NiCuC<sub>2</sub>O<sub>6</sub> (P2<sub>1</sub>/m) | ML-HSE06 hybrid DFT | electronic dielectric constant 3.42
K18Bi3Te12Br2Cl (I213), at 300 K | ML-r2SCAN+rVV10 | κ<sub>L</sub> (isotopically pure) 0.36 W/mK
fcc Au(111)/thortveitite-type Lu<sub>2</sub>Si<sub>2</sub>O<sub>7</sub>(010) junction | ML-r2SCAN+rVV10 (remark: this method failed a lab check) | W<sub>sep</sub> 0.84 J m⁻²
ZrRuSi/β-Ga<sub>2</sub>O<sub>3</sub>(001) Schottky contact | ML-r2SCAN with HSE06 band edges (remark: this method failed a lab check) | n-type barrier height 0.01 eV
Fe<sub>3</sub>MnSi<sub>4</sub>(10-14) surface (R3) | ML-r2SCAN meta-GGA | surface energy per unit area 2.01 J m⁻²
Ca3P4 (Fdd2), (100) surface | an ML model of the study of adsorption in HSE06 (starting from r2SCAN's structures) | energy of hydrogen adsorption with the Heyd–Scuseria–Ernzerhof (HSE06) functional -0.14 eV
NiI<sub>2</sub>O<sub>6</sub> (P3) | ML-HSE06, on the structure from r2SCAN+U | electronic dielectric constant 3.86
SnTi<sub>9</sub>C<sub>8</sub>S<sub>2</sub> (P-3m1) | ML-r2SCAN+rVV10 | direction-averaged coefficient of linear thermal expansion (CLTE) at room temperature 8.2 ppm/°C
K<sub>2</sub>O<sub>3</sub>S (P3m1) | ML-r2SCAN+rVV10 | shear modulus of elasticity 12.7 GPa
zeta-V<sub>4</sub>C<sub>3</sub> | ML-r2SCAN meta-GGA | intrinsic resistivity at 300 K 34.1 μΩ cm
LaErAg<sub>2</sub>Sb<sub>3</sub>Pt (I-42m) | ML-r2SCAN+rVV10 | bulk modulus 85 GPa
BaMg2GaF8 (P-1) | ML-r2SCAN+U | conduction-band effective mass 1.33 m0
C<sub>9</sub>H<sub>6</sub>Br<sub>3</sub>N (P-1), H_C–C_H double antisite, charge: 0 | ML-r2SCAN meta-GGA | formation energy of a pair of neighbouring anti-site defects 1.11 eV
cubic AlSb(110)/orthorhombic SiSe<sub>2</sub>(110) junction | ML-r2SCAN+rVV10 (remark: this method failed a lab check) | W<sub>sep</sub> 0.12 J m⁻²
amorphous La<sub>2</sub>O<sub>3</sub>–Ga<sub>2</sub>O<sub>3</sub>–Bi<sub>2</sub>O<sub>3</sub> (60 mol% La<sub>2</sub>O<sub>3</sub>, 23 mol% Ga<sub>2</sub>O<sub>3</sub>, 17 mol% Bi<sub>2</sub>O<sub>3</sub>) | ML-r2SCAN+rVV10 (remark: a learned potential made the glass) | gravimetric density 6.45 g/cm³
Mg<sub>2</sub>HgS<sub>3</sub> (Cmc2<sub>1</sub>), 300 K | ML-r2SCAN+rVV10 | κ<sub>L</sub> (isotopically pure) 2.06 W/mK
C<sub>14</sub>H<sub>17</sub>BrN<sub>2</sub> (P2<sub>1</sub>) | ML-r2SCAN+rVV10 | shear modulus of elasticity 4.36 GPa
Cu4Ag2Bi3Pd3 (P-3m1) | ML-r2SCAN+rVV10 | bulk modulus 109 GPa
RbCs<sub>2</sub>SbBr<sub>6</sub> (Fm-3m) | ML-r2SCAN+rVV10 | conduction-band effective mass 0.65 m0
C7H12O2 (P21), (102) surface | ML-r2SCAN meta-GGA | ionisation energy 5.79 eV
BePd on Ge(110) | ML-r2SCAN meta-GGA | interfacial energy σ 0.78 J m⁻²
cubic BaMoO<sub>3</sub>(111)/cubic CaSe(100) junction | ML-r2SCAN+rVV10 (remark: this method failed a lab check) | W<sub>sep</sub> 1.25 J m⁻²
Ca2PdO3 (Immm), (001) surface | ML-r2SCAN meta-GGA | ionisation energy 3.38 eV
KTaO3/LaScO3 on LSAT(001) | an ML model of a dielectric-dependent hybrid + spin-orbit coupling (remark: this method failed a lab check) | VBO (KTaO<sub>3</sub> relative to LaScO<sub>3</sub>) -0.35 eV